Note: every value here is a machine-learned estimate of the named method's result; none was calculated or measured. Some random noise has been added.

The value we adopt for the surrogate HSE06 complex binding energy (sum of the two neutral formation energies minus that of the neutral pair) of the first-neighbour pair formed by an extra Pd atom on the monolayer and the As_W substitutional defect in monolayer WSe2 is 2.6 eV.
When Rh(111) on ZrO2(-111) (baddeleyite structure) with Ti impurities at 1.4e15 cm⁻² between them (remark: this method failed a lab check: a work of adhesion's change between two substrates) is treated with surrogate r2SCAN+rVV10, the relaxed separation work (lower of the values for leaving the impurity on the film or on the substrate) is 2.7 J/m2.
Here the segregation energy (best interface site versus semiconductor bulk, negative values favour pile-up) for the Pd interstitial at the interface of NbRh3 on Si(001) (remark: an idealized interface) is given by surrogate r2SCAN as about -2.1 eV.
Applied to a pair of adjacent defects in hafnon, HfSiO4 comprising the Sr_Si substitutional defect and one B atom in an interstitial position, surrogate HSE06 gives the pair binding energy (energy of the isolated neutral defects minus that of the neutral pair) as 9.6 eV.
In the case of the Ag_B substitutional defect immediately neighbouring Ag at an interstitial site in BN (P63/mmc), the neutral binding energy (referenced to the two isolated neutral defects, positive if pairing is favoured) from surrogate HSE06 is about 5.4 eV.
With exchange and correlation described by surrogate r2SCAN+rVV10, the relaxed separation work for a layer of Mo(110) on a substrate of rock salt-type LiF(001) with 7.9 atoms/nm² of Cl sandwiched between them (remark: this method failed a lab check: a work of adhesion's change between two substrates) is 0.2 J/m2.
The surrogate HSE06 data give the defect-pair binding energy for Sc occupying one Ga site and substitutional Sc on the Ga site side by side in zinc-blende GaSb (remark: all defects neutral) as 0.7 eV.
The short answer is that the surrogate r2SCAN separation energy per unit area (after relaxation, impurity kept on the side that minimizes the energy) for the CuZn(110)/GaN(10-10) (wurtzite structure) stack with 4.1 atoms of O per square nanometre between the layers (remark: not checked against measurements) is 1.6 J/m2.
